Machine-learning estimates, not calculations

Compound, Space group, System, Theory, Result
wurtzite GaN, P63mc, C on Ga's site next to Se on N's site, ML-hybrid DFT (HSE06), "E_b (Fermi level in the middle of the gap, positive if bound) 0.55 eV"
diamond cubic Si, "Fd-3m, #227", complex of a lattice vacancy and vanadium in an interstitial position, surrogate hybrid DFT (HSE06), "E_b (V_Si⁻¹ + vanadium_i⁰ ⇌ (V_Si–vanadium_i)⁻¹, positive if bound) 3.01 eV"
wurtzite ZnO, P63mc, P on Zn's site next to interstitial H, surrogate hybrid DFT (HSE06), "E_b (Fermi level at the valence band maximum, positive if bound) -1.08 eV"
quartz (SiO2), "P3221, #154", O-F pair (O_Si–F_i), ML-predicted hybrid DFT (HSE06), "E_b (O_Si⁺¹ + F_i⁻¹ ⇌ (O_Si–F_i)⁰, positive if bound) 3.67 eV"
rutile SnO2, "P42/mnm, #136", N-Te pair (N_O–Te_O), surrogate hybrid DFT (HSE06), "E_b (neutral pair from neutral constituents, positive if bound) 0.31 eV"
diamond-cubic Ge, "Fd-3m, #227", F-C pair (F_Ge–C_i), ML-predicted hybrid DFT (HSE06), "E_b (F_Ge⁺¹ + C_i⁰ ⇌ (F_Ge–C_i)⁺¹, positive if bound) 2.73 eV"
zinc-blende ZnSe, F-43m, Be on Zn's site next to Sn on Zn's site, surrogate hybrid DFT (HSE06), "E_b (Be_Zn⁰ + Sn_Zn⁺² ⇌ (Be_Zn–Sn_Zn)⁺², positive if bound) 0.12 eV"
polar orthorhombic HfO2, "Pca21, #29", W-Cr pair (W_Hf–Cr_i), estimated hybrid DFT (HSE06), "E_b (W_Hf⁺¹ + Cr_i⁺¹ ⇌ (W_Hf–Cr_i)⁺², positive if bound) 0.55 eV"
cubic BAs, F-43m, As on B's site next to N on As's site, ML-predicted hybrid DFT (HSE06), "E_b (Fermi level at the conduction band minimum, positive if bound) 1.86 eV"
wurtzite AlN, P63mc, Hf on Al's site next to interstitial Co, surrogate hybrid DFT (HSE06), "E_b (Hf_Al⁺¹ + Co_i⁰ ⇌ (Hf_Al–Co_i)⁺¹, positive if bound) 0.62 eV"
ordered Hf0.5Zr0.5O2, "Pc, #7", "In-Mg pair (In_Hf–Mg_Zr), ordered alloy", surrogate hybrid DFT (HSE06), "E_b (In_Hf⁻¹ + Mg_Zr⁺¹ ⇌ (In_Hf–Mg_Zr)⁰, positive if bound) 0.86 eV"
sinoite (Si2N2O), -, vacancy-Ni pair (V_N–Ni_i), ML-estimated hybrid DFT (HSE06), "E_b (neutral pair from neutral constituents, positive if bound) 2.21 eV"
β-Si3N4, "P63/m, #176", Hf-Li pair (Hf_Si–Li_i), ML-estimated hybrid DFT (HSE06), "E_b (Hf_Si⁻¹ + Li_i⁺¹ ⇌ (Hf_Si–Li_i)⁰, positive if bound) 1.1 eV"
cubic Y2O3, Ia-3, C on O's site next to P on O's site, ML-hybrid DFT (HSE06), "E_b (C_O⁺² + P_O⁻¹ ⇌ (C_O–P_O)⁺¹, positive if bound) 3.2 eV"
cubic CaF2, -, N-K pair (N_F–K_i), ML-predicted hybrid DFT (HSE06), "E_b (neutral pair from neutral constituents, positive if bound) 6.46 eV"
h-BN, P63/mmc, Ta on B's site next to interstitial Li, ML-estimated hybrid DFT (HSE06), "E_b (Ta_B⁰ + Li_i⁺¹ ⇌ (Ta_B–Li_i)⁺¹, positive if bound) 1.17 eV"
sphalerite ZnTe, -, Ga-Be pair (Ga_Zn–Be_i), ML-predicted hybrid DFT (HSE06), "E_b (neutral pair from neutral constituents, positive if bound) 0.39 eV"
cubic AlAs, -, Be-In pair (Be_Al–In_Al), estimated hybrid DFT (HSE06), "E_b (Be_Al⁻¹ + In_Al⁰ ⇌ (Be_Al–In_Al)⁻¹, positive if bound) 0.05 eV"
InGaZnO4, "P2/m, #10", "Ca-O pair (Ca_Zn–O_i), ordered alloy", ML-predicted hybrid DFT (HSE06), "E_b (Ca_Zn⁰ + O_i⁰ ⇌ (Ca_Zn–O_i)⁰, positive if bound) 0.23 eV"
zinc-blende InP, "F-43m, #216", Sn-N pair (Sn_In–N_i), ML-predicted hybrid DFT (HSE06), "E_b (neutral pair from neutral constituents, positive if bound) 1.09 eV"
C, Fd-3m, Sn on C's site next to interstitial Cu, surrogate hybrid DFT (HSE06), "E_b (Sn_C⁰ + Cu_i⁰ ⇌ (Sn_C–Cu_i)⁰, positive if bound) 0.05 eV"
rutile GeO2, "P42/mnm, #136", Cl-N pair (Cl_O–N_O), ML-hybrid DFT (HSE06), "E_b (neutral pair from neutral constituents, positive if bound) 2.18 eV"
wurtzite BeO, "P63mc, #186", Ge-Si pair (Ge_Be–Si_Be), estimated hybrid DFT (HSE06), "E_b (neutral pair from neutral constituents, positive if bound) 0.96 eV"
4H-SiC, "P63mc, #186", P-Sb pair (P_Si–Sb_C), surrogate hybrid DFT (HSE06), "E_b (neutral pair from neutral constituents, positive if bound) 0.73 eV"
α-Al2O3, R-3c, interstitial Co next to interstitial Mn, ML-hybrid DFT (HSE06), "E_b (Co_i⁰ + Mn_i⁰ ⇌ (Co_i–Mn_i)⁰, positive if bound) 1.1 eV"
zinc-blende Si0.5Ge0.5, -, "O-vacancy pair (O_Si–V_Ge), ordered alloy", ML-estimated hybrid DFT (HSE06), "E_b (Fermi level in the middle of the gap, positive if bound) 2.6 eV"
2H-WSe2, -, C-Ta pair (C_W–Ta_W), ML-estimated hybrid DFT (HSE06), "E_b (Fermi level at the valence band maximum, positive if bound) 0.37 eV"
monoclinic Ga2O3, -, Si-Sn pair (Si_O–Sn_Ga), surrogate hybrid DFT (HSE06), "E_b (Si_O⁰ + Sn_Ga⁺¹ ⇌ (Si_O–Sn_Ga)⁺¹, positive if bound) 0.23 eV"
bixbyite In2O3, "Ia-3, #206", C-Nb pair (C_O–Nb_In), ML-predicted hybrid DFT (HSE06), "E_b (neutral pair from neutral constituents, positive if bound) 0.96 eV"
zinc-blende GaSb, F-43m, La on Ga's site next to S on Sb's site, surrogate hybrid DFT (HSE06), "E_b (Fermi level at the valence band maximum, positive if bound) 0.63 eV"
2H-WS2, "P63/mmc, #194", Li-vacancy pair (Li_W–V_W), ML-estimated hybrid DFT (HSE06), "E_b (Fermi level at the conduction band minimum, positive if bound) -0.39 eV"
zinc-blende GaAs, F-43m, Ag on Ga's site next to interstitial H, estimated hybrid DFT (HSE06), "E_b (Fermi level at the conduction band minimum, positive if bound) 0.37 eV"